single-layer platinum disulfide/bismuth(0001)
functional: ML-r2SCAN+rVV10 with HSE06 band edges
remark: this method failed a lab check
Ec − EF at the interface: 0.48 eV

P-3m1 ZrTe2(0001) on I-42d MgSiAs2(101)
functional: ML-r2SCAN+rVV10 with HSE06 band edges
remark: this method failed a lab check
Ec − EF at the interface: 1.35 eV

orthorhombic Ta2Ra5O10(130) (space group Cmc21)
functional: ML-r2SCAN
surface formation energy: 0.65 J/m^2

thallium(0001)–Pt-terminated delafossite-structured PtCoO2(0001) interface
functional: ML-r2SCAN+rVV10
remark: this method failed a lab check
ideal work of separation (W_sep): 3.26 J/m^2

monoclinic IP5 (space group Cm)
functional: ML-r2SCAN+rVV10
electron band mass: 0.52 m_e

rhombohedral CoGaO3(11-20) (space group R3c)
functional: an ML model of the study of adsorption in HSE06 (starting from r2SCAN's structures)
HSE06 ΔE_ads(O): 2.33 eV

single-layer gallium telluride/magnesium(10-10)
functional: ML-r2SCAN+rVV10
unrelaxed work of separation W_sep: 0.32 J/m^2

monoclinic NiCa4Se (space group C2/c)
functional: ML-r2SCAN
Drude plasma energy ħΩ_p: 2.07 eV

monoclinic SrCd3Cu6Si3Sn2Se15 (space group Cc)
functional: ML-HSE06
estimated band gap Eg: 1.69 eV

tetragonal CoFeZr2 (space group P4/mmm)
functional: ML-r2SCAN
Drude plasma energy ħΩ_p: 4.62 eV

cubic Ca3SnO(110) contacted by cubic MgAg(110)
functional: ML-r2SCAN+rVV10 with HSE06 band edges
remark: this method failed a lab check
Ec − EF at the interface: 0.62 eV

monoclinic MgCa2(001) (space group C2/m)
functional: ML-r2SCAN
surface formation energy: 0.54 J/m^2